Approximate values from a learned model:

an ML model of the study of adsorption in HSE06 (starting from r2SCAN's structures) gives the (010) face of orthorhombic Tb₂Ni₂Mg (Cmmm) a CO adsorption energy (HSE06) of -1.90 eV.

ML-r²SCAN predicts that cubic SrPt₃O₄ (Pm-3n) has a ΔE_f of -1.19 eV/atom.

ML-r²SCAN gives monoclinic Mn₃CoSi₄ (P2₁) a ΔE_f of -0.33 eV/atom.

ML-r²SCAN predicts that the (001) face of orthorhombic Sm₂Cu₃As₃ (Pnma) has a specific surface energy of 1.02 J/m^2.

ML-r2SCAN with HSE06 band edges gives LaZn on Si(001) (remark: this method failed a lab check) a barrier height Φ_Bn of 0.14 eV.

ML-HSE gives amorphous Sr45Si29Mg19Ti7 oxide (remark: a learned potential made the glass) a predicted band gap (tail states included) of 4.95 eV.

ML-r²SCAN gives amorphous FeBP (atomic ratio Fe:B:P = 60:19:21) (remark: a learned potential made the glass; the modulus is about 15% above a fully relaxed glass's) a modulus of elasticity in tension of 171 GPa.

ML-r²SCAN predicts that the (113) face of monoclinic Na₂LiTl₉O₆ (C2/m) has a specific surface energy of 0.22 J/m^2.

ML-PBEsol + spin-orbit coupling predicts that hexagonal NaPt₃Si (P6₃/mmc) has an electron-phonon resistivity at 300 K of 17.1 micro-ohm cm.

ML-HSE gives the F vacancy in triclinic Sb₂TeF₁₂ (P-1) (remark: further charges may be stable) a transition level ε(0/1−) measured from the VBM of 3.51 eV.

ML-HSE gives orthorhombic RuGa₃₁N₃₂ (Imm2) a predicted E_gap of 1.72 eV.

ML-r2SCAN with HSE06 band edges predicts that a Cu dopant on a Zn site in double perovskite Ba₂ZnMoO₆ (in the growth regime where the defect forms most readily) (remark: further charges may be stable) has a defect formation energy with E_F halfway between the VBM and CBM of 0.00 eV.